* tetragonal Cu<sub>2</sub>WS<sub>4</sub>(001)/cubic FeS<sub>2</sub>(100): ML-r²SCAN+rVV10 with HSE06 band edges valence offset (film less substrate) -0.1 eV
* bilayer CrSBr: ML-r²SCAN+rVV10 (remark: this method failed a lab check) work of separation 0.24 J/m²
* Ti<sub>3</sub>Ag<sub>4</sub>As<sub>4</sub> (No. 121): ML-r²SCAN bulk modulus 93 GPa
* MgSe/InGaAs (50% In) grown on InP(001): ML-HSE06 with spin–orbit coupling (remark: this method failed a lab check) electron barrier from the first layer into the second -1.0 eV
* GaSb/In<sub>0.375</sub>Al<sub>0.625</sub>As<sub>0.5</sub>Sb<sub>0.5</sub> grown on AlSb(110): ML-HSE06 with spin–orbit coupling (remark: this method failed a lab check) electron barrier from the first layer into the second 0.0 eV
* Np<sub>2</sub>GaGe<sub>2</sub> (No. 127), (201) surface: ML-r²SCAN work function 3.6 eV
* Ta9Zr (P4/m): ML-r²SCAN shear modulus 56 GPa
* CsTm<sub>3</sub>Cr<sub>2</sub>O<sub>8</sub>(OH)<sub>6</sub> (No. 166): ML-HSE06 electronic permittivity 3.1
* amorphous silicon germanium sodium oxide (Si<sub>0.54</sub>Ge<sub>0.35</sub>Na<sub>0.11</sub>O<sub>1.835</sub>): ML-r²SCAN+rVV10 (remark: a learned potential made the glass) density 2.9 g/cm³
* Cs2AgVS4 (Fddd): ML-r²SCAN+rVV10 (remark: without LO-TO splitting) highest zone-center phonon 471 cm⁻¹
* FeGa<sub>2</sub>Al (No. 65): ML-r²SCAN bulk modulus 108 GPa
* BaNaSb<sub>5</sub>Te<sub>7</sub>Pb (No. 216): ML-G0W0 with spin-orbit coupling estimated band gap 0.6 eV
* Ca<sub>2</sub>TiPt<sub>4</sub>Si<sub>3</sub> (No. 115): ML-r²SCAN plasma frequency 3.0 eV
* La<sub>3</sub>BiO<sub>7</sub> (No. 2), V<sub>Bi</sub><sup>0</sup> center, Bi-rich: ML-r²SCAN formation energy 8.0 eV
* amorphous As-Se-Te (41 at.% Se and 5 at.% Te, balance As): ML-r²SCAN+D3 (remark: a learned potential made the glass) estimated gap without tail states 1.5 eV
* monolayer ZrSe2 on TiC(100): ML-r²SCAN+rVV10 unrelaxed work of separation 0.5 J/m²